Machine-learning estimates for known or invented materials (not first-principles results)

compound & space group & case & method & remark & result \\
\hline
LaB$_6$ on top of α-Ga$_2$O$_3$ (0001) & - & - & ML-DFT-r2SCAN & - & interfacial energy γ -1.98 J m-2 \\
monoclinic magnesium molybdate & C2/m & Sc$_{\mathrm{Mg}}$ & ML-r²SCAN with HSE06 band edges & further charges may be stable & (0/1−) acceptor level above the valence band 4.98 eV \\
a-(SnO$_2$)$_{0.88}$(ZnO)$_{0.12}$ & - & - & ML-DFT-r2SCAN & a learned potential made the glass & dielectric constant κ (static) 14.7 \\
cubic AlZnPd$_2$ & Fm-3m & - & ML-DFT-r2SCAN & - & shear modulus G 38.8 GPa \\